scheelite-type SrZnF4 (101)/orthorhombic Sb2S3 (100) junction
functional: ML-r²SCAN+rVV10 with HSE06 band edges
valence offset (film less substrate): -3.63 eV

I-4m2 KGa3(110) on P42/nmc ZrO2(001)
functional: ML-r²SCAN+rVV10 with HSE06 band edges
valence offset (film less substrate): 4.66 eV

orthorhombic Ba2PdF6 (100)/GaSe (0001) (P6_3/mmc) junction
functional: ML-r²SCAN+rVV10 with HSE06 band edges
valence offset (film less substrate): -2.13 eV

cubic PbSe (110)/monoclinic BaBiO3 (10-1) junction
functional: ML-r²SCAN+rVV10 with HSE06 band edges
valence offset (film less substrate): 0.46 eV